Rough figures, taken from calculations and perturbed at random

wurtzite GaN in P63mc, Li on Ga's site next to Mn on Ga's site; approximate HSE06; E$_{bind}$ for Fermi level at the conduction band minimum (isolated defects minus complex): -1.16 eV